# Surrogate-model predictions for materials that may not exist

Within ML-r²SCAN, Pa₃Pb₃Ge₂Si₉ in #44 is found to have an elastic shear modulus of 46.2 GPa. Within ML-GGA-PBEsol, AlB in Cmcm is found to have an elastic shear modulus of 89 GPa. RbPSe₂S in #71 was studied in ML-r2SCAN+rVV10, where its elastic shear modulus equals 7.0 GPa. In₂Lu₄O₉ in #14 was studied in ML-r²SCAN, where its elastic shear modulus equals 66 GPa. Within ML-r²SCAN, Fe₅NiCo₄ in #13 is found to have an elastic shear modulus of 100 GPa. Within ML-r²SCAN, Sr5Ta5O17 in Pnnm is found to have an elastic shear modulus of 75 GPa. Within ML-r²SCAN, Co₃Nb₅Sc₄Ge₃C₆ in #123 is found to have an elastic shear modulus of 112 GPa. Within ML-r²SCAN, In₅FrS₈ in #12 is found to have an elastic shear modulus of 20.1 GPa.